ScRh3–3C-SiC(110) interface | ML-r²SCAN with HSE06 band edges (remark: this method failed a lab check) | electron injection barrier: 0.61 eV
Pt2Si on β-Ga2O3(001) | ML-r²SCAN with HSE06 band edges (remark: this method failed a lab check) | electron injection barrier: 0.56 eV
NbNi3 on diamond(001) | ML-r²SCAN with HSE06 band edges (remark: this method failed a lab check) | electron injection barrier: 4.32 eV
ScB2–diamond(111) interface | ML-r²SCAN with HSE06 band edges (remark: this method failed a lab check) | electron injection barrier: 4.37 eV
Ni2Ga3–CdTe(001) interface | ML-r²SCAN with HSE06 band edges (remark: this method failed a lab check) | electron injection barrier: 0.36 eV
V3Rh on Ga2AsP(110) | ML-r²SCAN with HSE06 band edges (remark: this method failed a lab check) | electron injection barrier: 1.01 eV
AuSb2 on CdTe(110) | ML-r²SCAN with HSE06 band edges (remark: this method failed a lab check) | electron injection barrier: 0.41 eV
TiN on Si(111) | ML-r²SCAN with HSE06 band edges (remark: this method failed a lab check) | electron injection barrier: 0.50 eV